Learned estimates of DFT results for known or invented materials:

Within ML-r2SCAN, La5In4Ge (space group P4/mmm) is found to have a phonon free energy at 100 K of 6.8 meV per atom.
Within ML-r2SCAN, Mg3GaP3 (space group Cmce) is found to have a phonon free energy at 100 K of 38.7 meV per atom.